Calculated results with some random noise added

α-quartz SiO2 [P3221], complex of an As_Si substitution and a vacancy on the oxygen site; approximate HSE06 (remark: the host may rearrange around As_Si–v_O(+2); As_Si–v_O(+2) may not be converged); pair binding energy for a Fermi level at the valence band's top -2.02 eV
4H-SiC [P63mc], O interstitial beside Sc on the Si site; approximate HSE06; binding energy (positive if they attract) (Sc_Si(0) + O_i(0) → Sc_Si–O_i(0)) 1.06 eV
cubic Y2O3 [Ia-3], nearest-neighbor pair of zirconium on the yttrium site and germanium on the yttrium site; approximate HSE06; stabilization energy of the pair in Ge_Y(+1) + Zr_Y(+1) → Ge_Y–Zr_Y(+2) 0.05 eV
HfZrO4 [Pc], C_O-La_Zr pair, an ordered alloy; approximate HSE06 (remark: the host may rearrange around C_O–La_Zr(+5); C_O–La_Zr(+5) may not be converged; the host may rearrange around C_O(+6); C_O(+6) may not be converged); binding energy (positive if they attract) (C_O(+6) + La_Zr(-1) → C_O–La_Zr(+5)) 1.46 eV
beta-Si3N4 [P63/m], Ge at a Si site beside C at a N site; approximate HSE06; binding energy with pair and constituents neutral -0.05 eV
crystalline InGaZnO4, with Ga and Zn ordered in rows, substitutional Mg on the Zn site and the Sn-on-In substitution side by side; approximate HSE06; binding energy for Mg_Zn(0) + Sn_In(+1) → Mg_Zn–Sn_In(+1) 0.06 eV
CaF2 [Fm-3m], vacant F site next to the F monovacancy; approximate HSE06; reaction energy gain for v_F(0) + v_F(+1) → v_F–v_F(+1) 0.88 eV
monoclinic HfO2 [P21/c], nearest-neighbor pair of W in place of one Hf atom and a Sc atom occupying a Hf site; approximate HSE06 (remark: the host may rearrange around Sc_Hf(+1)); binding energy (Fermi level at the host's own trapped hole's level) 0.08 eV